compound	space group	theory	total DOS at the Fermi energy [per eV per atom]
Li3Y8Hf4Cu6Au3	P6/mmm	ML-r2SCAN	0.72